Surrogate-model predictions

At the ML-estimated HSE06 level, Be_i–Li_i in carbon (No. 227) (remark: shallow levels aren't counted) shows a transition level above valence band (+2/+1) of 1.61 eV. At the estimated HSE06 level, Mn on Si's site next to interstitial Na in diamond cubic Si (Fd-3m) (remark: shallow levels aren't counted) shows a transition level above valence band (+1/0) of 0.61 eV.